| Formula | Space group | System | Theory | Remark | Result |
|---|---|---|---|---|---|
| cubic HfFeNi₄ | F4̄3m | (100) face | ML-r2SCAN | - | vacuum work function 4.65 eV |
| orthorhombic Pb₃O₄(100)/monoclinic La₂SiO₅(101̄) interface | - | - | ML-r2SCAN+rVV10 with HSE06 band edges | - | VBO (Pb₃O₄ relative to La₂SiO₅) 0.75 eV |
| junction between In₀.₆₂₅Al₀.₂₅Ga₀.₁₂₅As and In₀.₄₃₇₅Al₀.₅₆₂₅As grown on GaAs(001) | - | - | ML-HSE06 + SOC | this method failed a lab check | VBO (In₀.₆₂₅Al₀.₂₅Ga₀.₁₂₅As relative to In₀.₄₃₇₅Al₀.₅₆₂₅As) 0.24 eV |
| monoclinic Mo₂₀FeSi₄₂ | P2 | - | ML-r2SCAN | - | predicted band-gap energy 0.00 eV |
| Y5Ru4Zn | P4/mmm | - | ML-r2SCAN | - | formation enthalpy -0.34 eV/atom |
| monoclinic RbMg₅Ge₂O₇F₅ | C2/c | - | ML-r2SCAN | - | ε(0) 7.3 |
| monoclinic Cu₈V₇ReO₃₂ | Cm | - | ML-r2SCAN+U and HSE06 | - | ε(0) 15.9 |
| tetragonal AgLiZnSnTe₄ | I4̄ | (100) face | ML-RPBE | - | N adsorption energy (RPBE) 1.73 eV |
| orthorhombic Mg₅(BO₃)₃F | Pnma | N-for-O substitution (NO), in the growth that favours it most | ML-r2SCAN with HSE06 band edges | further charges may be stable | formation energy with the Fermi level at midgap 2.11 eV |
| triclinic Ca₃Zr₂Cd₁₂SnO₂₀ | P1̄ | - | ML-r2SCAN | - | κ_L (avg., isotopically pure, 300 K, r2SCAN-BTE) 2.96 W m⁻¹ K⁻¹ |
| rhombohedral CaSi(SO₄)₃ | R3c | - | ML-r2SCAN | without LO-TO splitting | highest optical phonon frequency at Γ 1377 cm^-1 |
| Co2Cu6NiRu | P3m1 | (11-20) surface | ML-RPBE | - | N adsorption energy (RPBE) 0.03 eV |